amorphous Sb79Sr21 oxynitride with 10% N by an ML model of a learned potential -> dens. 4.83 g/cm³
a-(Sc₂O₃)₀.₅₄(Al₂O₃)₀.₄₆ by ML-r2SCAN with HSE06's shift (remark: a learned potential made the glass; this method failed a lab check) -> predicted Tauc-plot optical bandgap 5.68 eV
NaLi₂Bi₃S₆ in C2/m by ML-r2SCAN+rVV10, without spin-orbit coupling, averaged at 300 K, over all directions -> average effective mass of holes 0.64 m₀
CaH₂V₂O₇ in C2/c by ML-DFT-HSE06 -> predicted VBM–CBM gap 4.82 eV
Ge₃O in P312, at T = 300 K by ML-DFT-r2SCAN -> phonon thermal conductivity of the isotopically pure crystal 10.3 W m-1 K-1
a-Al₀.₈₅Lu₀.₁₅O₁.₁₆₇N₀.₂₂₂ by ML-r2SCAN with HSE06's shift (remark: a learned potential made the glass; this method failed a lab check) -> predicted Tauc-plot optical bandgap 4.87 eV
a-(TiO₂)₀.₄₈(TeO₂)₀.₃(ZrO₂)₀.₂₂ by ML-DFT-r2SCAN (remark: a learned potential made the glass) -> DC dielectric constant 23.7
AgCd₂BiS₄ in I4̄2m, pair of Ag_Cd and Cd_Ag antisite defects, charge: 0 by ML-r2SCAN+rVV10 -> site-exchange energy for two neighboring atoms 0.08 eV